{"compound": "RuGa/β-Ga2O3(100) metal-semiconductor junction", "method": "ML-r2SCAN", "interface energy E_int [J/m^2]": 1.44}
{"compound": "HfNi2Ga/GaSb(110) metal-semiconductor junction", "method": "ML-r2SCAN", "interface energy E_int [J/m^2]": 0.66}
{"compound": "Zr2Si/SiGe(110) metal-semiconductor junction", "method": "ML-r2SCAN", "interface energy E_int [J/m^2]": 0.78}
{"compound": "IrTe2/β-Ga2O3(001) metal-semiconductor junction", "method": "ML-r2SCAN", "interface energy E_int [J/m^2]": 1.49}
{"compound": "TaB2/H-terminated diamond(111) metal-semiconductor junction", "method": "ML-r2SCAN", "interface energy E_int [J/m^2]": 1.08}
{"compound": "ZrAg/BP(001) metal-semiconductor junction", "method": "ML-r2SCAN", "interface energy E_int [J/m^2]": 0.19}
{"compound": "BeCu/GaP(100) metal-semiconductor junction", "method": "ML-r2SCAN", "interface energy E_int [J/m^2]": 1.23}
{"compound": "Hf3Rh5/AlAs(110) metal-semiconductor junction", "method": "ML-r2SCAN", "interface energy E_int [J/m^2]": 0.85}
{"compound": "MgIr2/β-Ga2O3(100) metal-semiconductor junction", "method": "ML-r2SCAN", "interface energy E_int [J/m^2]": -0.21}
{"compound": "TaN/ZnTe(001) metal-semiconductor junction", "method": "ML-r2SCAN", "interface energy E_int [J/m^2]": -0.47}
{"compound": "NbSi2/diamond(111) metal-semiconductor junction", "method": "ML-r2SCAN", "interface energy E_int [J/m^2]": 3.59}
{"compound": "WRh3/BAs(001) metal-semiconductor junction", "method": "ML-r2SCAN", "interface energy E_int [J/m^2]": 1.02}
{"compound": "V2C/ZnO(0001) metal-semiconductor junction", "method": "ML-r2SCAN", "interface energy E_int [J/m^2]": -1.43}
{"compound": "V3Ir/AlP(110) metal-semiconductor junction", "method": "ML-r2SCAN", "interface energy E_int [J/m^2]": 1.32}
{"compound": "Nb3Au2/β-Ga2O3(-201) metal-semiconductor junction", "method": "ML-r2SCAN", "interface energy E_int [J/m^2]": -0.64}
{"compound": "Nb2AlC/AlGaSb2(110) metal-semiconductor junction", "method": "ML-r2SCAN", "interface energy E_int [J/m^2]": 0.89}
{"compound": "PdSn/AlGaN2(000-1) metal-semiconductor junction", "method": "ML-r2SCAN", "interface energy E_int [J/m^2]": 2.17}
{"compound": "Pt2Ge on Si(110)", "method": "ML-r2SCAN", "interface energy E_int [J/m^2]": -0.73}
{"compound": "Er5Ga3/SiGe(100) metal-semiconductor junction", "method": "ML-r2SCAN", "interface energy E_int [J/m^2]": -0.65}
{"compound": "Er5Si3/InGaAs2(001) metal-semiconductor junction", "method": "ML-r2SCAN", "interface energy E_int [J/m^2]": -1.05}
{"compound": "Nb3Pt on AlGaN2(0001)", "method": "ML-r2SCAN", "interface energy E_int [J/m^2]": 0.85}
{"compound": "NiAl/ZnO(000-1) metal-semiconductor junction", "method": "ML-r2SCAN", "interface energy E_int [J/m^2]": -1.85}
{"compound": "Y3Si5/4H-SiC(000-1) metal-semiconductor junction", "method": "ML-r2SCAN", "interface energy E_int [J/m^2]": 1.61}
{"compound": "VNi3/In2AsP(110) metal-semiconductor junction", "method": "ML-r2SCAN", "interface energy E_int [J/m^2]": 0.70}